Machine-learning estimates, not calculations

ML-HSE06 run on α-Al2O3 (R-3c), C interstitial with a single Si atom replacing Al as its nearest neighbour finished: binding energy (attraction positive) for Si_Al(-1) + C_i(-2) → Si_Al–C_i(-3) = 1.8 eV
surrogate HSE06 run on 4H-SiC, Ag on C's site next to a vacancy of C finished: energy released by the reaction Ag_C(-2) + v_C(0) → Ag_C–v_C(-2) = 3 eV
ML-predicted HSE06 run on baddeleyite-type HfO2, As_O-In_Hf pair (remark: shallow levels aren't counted) finished: thermodynamic charge transition level (+2/+1) from the valence band = 2.43 eV